Learned estimates of DFT results:

ML-r²SCAN+rVV10 run on 78.6Al₂O₃–21.4GeO₂ glass (mol%) (remark: a learned potential made the glass) finished: formation energy = -3.01 eV atom⁻¹
ML-HSE run on amorphous As69Sr17Y14 oxynitride with 6% N (remark: a learned potential made the glass) finished: estimated band gap including tail states = 4.25 eV
ML-r²SCAN+rVV10 run on M-GdNbO₄ (010)/tetragonal Hf₅Te₄ (110), coincidence cell 2 (remark: this method failed a lab check) finished: work of separation W_sep = 0.91 J/m²
ML-r²SCAN+rVV10 run on NaNbF6 (R-3), (2-1-13) surface finished: surface energy σ = 0.26 J/m²
ML-r²SCAN+rVV10 run on BaSnS3 (C2/m), (110) surface, from the bulk band edges finished: ionization potential = 5.73 eV
ML-r²SCAN run on LiPtIO₆ (P3̄1c) finished: estimated band gap Eg = 2.48 eV
ML-r²SCAN run on amorphous Sb54Ta46 oxide (remark: a learned potential made the glass) finished: estimated band gap including tail states = 3.07 eV
ML-r²SCAN+rVV10 run on RbSrSb (Pnma), (013) surface plane, from the bulk band edges finished: ionization potential = 3.15 eV
ML-HSE06 + spin-orbit coupling run on In₀.₅Al₀.₅As/magnesium sulfide (substrate: GaSb(110)) (remark: this method failed a lab check) finished: conduction band offset ΔEc (positive if lower in In₀.₅Al₀.₅As) = 0.62 eV
ML-r²SCAN+rVV10 run on amorphous As3S41Te54Ge2 (remark: a learned potential made the glass) finished: mass density = 4.52 g/cm³
ML-r²SCAN run on ErRhZn (Pnma) finished: B0 = 115 GPa
ML-r²SCAN, quasi-harmonic to first order run on LuC2 (I4/mmm) finished: average linear CTE at 300 K (r2SCAN) = 10.1 ×10⁻⁶ K⁻¹